Rough figures, taken from calculations and perturbed at random.

We consider Ti on Hf's site next to interstitial O in HfO2 (Pca21) (remark: Ti_Hf–O_i(-6) may not be converged), for which the approximate PBE0 transition level above valence band (-4/-6) is 6.1 eV.
We consider a P_Si-F_O pair in alpha-quartz SiO2 (#154) (remark: the host may rearrange around F_O(0)), for which the approximate HSE06 binding energy (positive if they attract) (between neutral defects) is about 4.53 eV.
Density functional theory with approximate r2SCAN (Ansatz, on a learned potential's structure, mesh ang: 32) puts the segregation energy per defect for a (11-21) grain boundary in Ru with C in hole 1 at about -0.5 eV.
For the binding energy (positive if they attract) (Al_Si(-1) + Be_Si(0) → Al_Si–Be_Si(-1)) of Al on Si's site next to Be on Si's site in 4H-SiC (P63mc), approximate HSE06 yields about 0.2 eV.
When diffusion of the W_Ni-V_Ni complex in fcc Ni is treated with approximate r²SCAN, the top of the highest hop in which the guest moves is 1.14 eV.
Entry for the 2D heterostructure BiOCl/MoSSe (remark: this method failed a lab check: barrier for holes): approximate r2SCAN+rVV10 with HSE06 band edges hole barrier from the lower sheet into the upper = about 2.53 eV.
The predicted hole barrier from the first layer into the second for the β-Ga2O3/β-AlIn0.25Ga0.75O3 heterojunction, pseudomorphic on β-AlIn0.25Ga0.75O3(−201) (remark: this method failed a lab check: barrier for holes), using approximate dielectric-dependent hybrid with spin–orbit coupling, is about 0.07 eV.
For diffusion of the O_C-V_C complex in 4H-SiC (neutral charge state), approximate r²SCAN gives the migration barrier (within the (0 0 1) plane) as about 3.28 eV.
